Estimates, from a fitted model

# ML-estimated enthalpy of formation [eV/atom]; ML-estimated mean atomic volume [Å³ per atom]; ML-estimated thermal conductivity [W/(m K)]; ML-estimated Debye θ [K]; ML-estimated maximum zone-centre phonon frequency [cm^-1]
V₃Sb₂Te₅ is -0.37 25 1.57 207 257
Nd₄GaCo is -0.33 27 0.83 189 182
ZnSb₂Cl₁₂ is -0.94 29 0.99 148 432
H₈SeN₂Cl₆ is -0.41 15.0 0.97 215 2476
Sr₂Zr is 0.09 41 8.6 164 139
GaN0.96Sb0.04 is -0.64 12.0 45.3 600 691
MgBr₂(H₂O)₆ is -1.20 11.0 1.59 306 3463
Cs3P is -0.39 43 0.492 108 168